Machine-learning estimates, not calculations

Within surrogate HSE06, interstitial F next to interstitial Li in α-quartz SiO2 (P3221) (remark: shallow levels aren't counted) is found to have an E(1+/0) - E_VBM of 0.77 eV. The niobium–gold complex (Nb_C–Au_C) in diamond (carbon) was studied in estimated HSE06, where its complex binding energy ((Au_C–Nb_C)¹⁻ formed from Au_C¹⁻ + Nb_C⁰, positive means attraction) equals 5.41 eV. Within ML-predicted HSE06, the tungsten–titanium complex (Wᵢ–Ti_W) in 2H-tungsten diselenide (P6₃/mmc) is found to have a complex binding energy (Fermi level at the conduction band minimum, positive means attraction) of 1.1 eV. Within surrogate HSE06, antimony diffusing interstitially in rhombohedral lithium tantalate (R3c) (q=-1) is found to have a migration barrier of 0.76 eV. S on O's site next to interstitial Mn in β-Ga2O3 (C2/m) was studied in surrogate HSE06, where its complex binding energy (neutral defects, positive means attraction) equals 0.01 eV. Hf on Zr's site next to In on Zr's site in monoclinic ZrO2 (P21/c) was studied in surrogate HSE06, where its complex binding energy ((Hf_Zr–In_Zr)¹⁻ formed from Hf_Zr⁰ + In_Zr¹⁻, positive means attraction) equals 0.01 eV. The vacancy–titanium complex (v_In–Ti_In) in CuAu-I ordered InGaAs₂ (P4̄m2) (alloy in an ordered configuration) was studied in surrogate HSE06, where its complex binding energy (Fermi level at the valence band maximum, positive means attraction) equals 0.34 eV. B on Ga's site next to Zr on Ga's site in zinc-blende GaAs (F-43m) was studied in ML-estimated HSE06, where its complex binding energy (neutral defects, positive means attraction) equals 0.03 eV. Ti on Si's site next to interstitial Li in beta-Si3N4 (P63/m) was studied in ML-predicted HSE06, where its complex binding energy ((Ti_Si–Liᵢ)⁰ formed from Ti_Si¹⁻ + Liᵢ¹⁺, positive means attraction) equals 1 eV. Within estimated HSE06, the hydrogen–beryllium complex (Hᵢ–Be_Al) in α-aluminum oxide is found to have a complex binding energy ((Be_Al–Hᵢ)⁰ formed from Be_Al¹⁻ + Hᵢ¹⁺, positive means attraction) of 1.23 eV. A complex of a vanadium atom occupying a carbon lattice site and a fluorine atom occupying a carbon lattice site in 4H-silicon carbide was studied in surrogate HSE06, where its complex binding energy (Fermi level at the conduction band minimum, positive means attraction) equals 1.7 eV. The beryllium–silicon complex (Beᵢ–Si_O) in ZnO (zinc oxide) was studied in ML-HSE06 (remark: shallow levels aren't counted), where its E_CBM - E(4+/2+) equals 2.31 eV. Within estimated r²SCAN, Au migration by the interstitial mechanism in SiGe (F-43m) (ordered zinc-blende, charge 0) is found to have a migration barrier of 0.49 eV. Within ML-predicted HSE06, Li on In's site next to Y on In's site in bixbyite In2O3 (Ia-3) (remark: shallow levels aren't counted) is found to have an E(1+/0) - E_VBM of 0.67 eV. Within surrogate r²SCAN, antimony diffusing interstitially in Ge (germanium) (q=+1) is found to have a migration barrier of 0.78 eV. C on Sc's site next to Cl on O's site in cubic Sc2O3 (Ia-3) was studied in ML-predicted HSE06 (remark: shallow levels aren't counted), where its E(0/2-) - E_VBM equals 4.39 eV. F on O's site next to interstitial Ni in rutile SnO2 (P42/mnm) was studied in ML-estimated HSE06, where its complex binding energy ((F_O–Niᵢ)³⁺ formed from F_O¹⁺ + Niᵢ²⁺, positive means attraction) equals -0.76 eV. Within ML-HSE06, Mn on Hf's site next to interstitial Mn in HfSiO4 (I41/amd) (remark: shallow levels aren't counted) is found to have an E(0/1-) - E_VBM of 4.21 eV. The fluorine–lutetium complex (Fᵢ–Lu_Hf) in ferroelectric orthorhombic hafnia was studied in estimated HSE06, where its complex binding energy ((Lu_Hf–Fᵢ)⁰ formed from Lu_Hf¹⁻ + Fᵢ¹⁺, positive means attraction) equals 0.74 eV. The lutetium–indium complex (Lu_B–In_B) in c-boron nitride was studied in ML-HSE06, where its complex binding energy ((In_B–Lu_B)²⁺ formed from In_B¹⁺ + Lu_B¹⁺, positive means attraction) equals 0.34 eV. Within estimated r²SCAN, titanium diffusing interstitially in ZnSe (zinc selenide) (q=+4) is found to have a migration barrier of 1.73 eV. Cl on P's site next to interstitial H in zinc-blende InP (F-43m) was studied in ML-HSE06, where its complex binding energy ((Cl_P–Hᵢ)³⁺ formed from Cl_P²⁺ + Hᵢ¹⁺, positive means attraction) equals -0.5 eV. Hydrogen diffusing interstitially in GaN (gallium nitride) (q=-1) was studied in surrogate HSE06, where its migration barrier equals 1.59 eV. The cobalt–manganese complex (Coᵢ–Mn_Zr) in HfZrO₄ (HZO) (Pc) (alloy in an ordered configuration) was studied in estimated HSE06, where its complex binding energy ((Mn_Zr–Coᵢ)⁰ formed from Mn_Zr¹⁻ + Coᵢ¹⁺, positive means attraction) equals 1.38 eV. The fluorine–silicon complex (Fᵢ–Si_Zn) in zinc-blende ZnS was studied in surrogate HSE06 (remark: shallow levels aren't counted), where its E(1+/1-) - E_VBM equals 2.81 eV. Within ML-predicted HSE06, the nitrogen–boron complex (N_Sb–B_Ga) in GaSb (gallium antimonide) is found to have a complex binding energy ((B_Ga–N_Sb)²⁻ formed from B_Ga⁰ + N_Sb⁰ + 2 e⁻, positive means attraction) of -0.01 eV. The copper–hafnium complex (Cuᵢ–Hf_La) in A-lanthana was studied in surrogate HSE06 (remark: shallow levels aren't counted), where its E(3+/2+) - E_VBM equals 1.84 eV. Within surrogate HSE06, the selenium–antimony complex (Se_Si–Sb_Si) in Si (silicon) is found to have a complex binding energy ((Sb_Si–Se_Si)⁰ formed from Sb_Si¹⁺ + Se_Si⁰ + e⁻, positive means attraction) of 0.78 eV. Within estimated HSE06, the lithium–vacancy complex (Liᵢ–v_W) in tungstenite (tungsten disulfide) (P6₃/mmc) is found to have a complex binding energy (Fermi level at the valence band maximum, positive means attraction) of 0.61 eV. Within estimated r²SCAN, iron diffusing interstitially in tetragonal tin monoxide (P4/nmm) (q=+2) is found to have a migration barrier of 0.65 eV. B on Zr's site next to a vacancy of Zr in ZrSiO4 (I41/amd) was studied in ML-predicted HSE06, where its complex binding energy (neutral defects, positive means attraction) equals 1.5 eV. F on O's site next to interstitial Co in rutile TiO2 (P42/mnm) was studied in estimated HSE06, where its complex binding energy ((F_O–Coᵢ)⁴⁺ formed from F_O¹⁺ + Coᵢ³⁺, positive means attraction) equals -0.08 eV.